Estimates for ideal, clean interfaces

ML-estimated r2SCAN+rVV10 predicts that SrNbO<sub>3</sub>(100) on top of ZnSnAs<sub>2</sub>(110) (remark: this method failed a lab check: work of separation) has a work of separation of 1.62 J/m2.
ML-estimated r2SCAN+rVV10 gives the Ti-terminated 312 MAX-structured Ti<sub>3</sub>SiC<sub>2</sub>(0001)/CuAu(101) interface (remark: this method has passed no lab check, and failed one on pairs that react) a work of separation of 3.99 J/m2.
ML-estimated r2SCAN+rVV10 gives BaNbO<sub>3</sub>(100) on top of Ta<sub>5</sub>B<sub>6</sub>(010) a work of separation of 2.55 J/m2.
ML-estimated r2SCAN+rVV10 predicts that the FeB-structured TiSi(110)/Mg(0001) interface (remark: this method has passed no lab check, and failed one on pairs that react) has a work of separation of 1.55 J/m2.